To the reader: each result here is what a machine-learned model estimates the named functional would give, not a calculation or measurement. Some random noise has been added.

[ML-predicted HSE06] The binding energy for neutral pair from neutral constituents (> 0 is attractive) for a nearest-neighbor Zr_Ce–Zrᵢ pair in ceria (cerium dioxide) is 1.3 eV.
ML-predicted HSE06 | tungsten replacing indium neighboring ruthenium replacing gallium in CuAu-I ordered InGaAs2 (P-4m2, tetragonal, an ordered alloy) | binding energy Eb (positive means attraction) for neutral pair from neutral constituents | 0.1 eV
In this work, the binding energy (positive if they attract) (between neutral defects) for the H<sub>O</sub>–N<sub>O</sub> pair in cuprous oxide (#224) at the ML-predicted HSE06 level is about 0.3 eV.
Within the ML-predicted HSE06 approximation, the neutral binding energy (referenced to the two isolated neutral defects, positive if pairing is favoured) for a defect pair in single-layer WS2 with one nitrogen atom in place of a host S atom next to an extra tantalum atom on the monolayer takes the value 1.4 eV.
[ML-predicted HSE06] The pairing energy (neutral defects, energy cost of separating the pair) for an interstitial O atom adjacent to an interstitial W atom in 2H-MoS2 (#194) is 1.84 eV.
